Estimates, from a fitted model

Columns: ML-estimated dielectric constant; ML-estimated volume per atom [Å³]; ML-estimated Debye temperature [K]; ML-estimated bulk modulus B [GPa]; ML-estimated formation enthalpy [eV/atom]
NaCrInWO8 | 8.7 14.20 307 53 -2.0
GdIrF7 | 5.7 14.14 230 34 -2.8
HoI3O9 (#148) | 11.9 15.14 242 42 -1.0
TaSnAlO6 (#136) | 18.3 10.80 610 220 -2.8
Ca2MgGe2O7 | 12.8 13.57 375 90 -2.7
ZrTaAlO6 | 23.5 11.02 604 220 -3.4
Zn2IrSe4 | 12.8 21.4 232 66 -0.58
Sr2PrNbO6 (#12) | 33.7 14.69 406 130 -3.3
Sr2NiGe2O7 | 9.1 14.71 398 90 -2.4
Zn2AgP3O10 | 8.2 12.17 417 80 -2.2
Sr0.9Ca0.1ZrO3 | 36.6 13.71 549 150 -3.7
Rb2Te2O7 | 10.0 15.79 333 70 -1.5
KBHBr3O10 | 6.7 14.51 256 22 -0.60
KSn4P3S12 | 15.4 25.1 201 19 -0.54
Ca0.29Sr0.71MnO3 | 39.8 11.19 549 160 -2.6
Sr2Br2O | 8.7 26.8 204 37 -2.8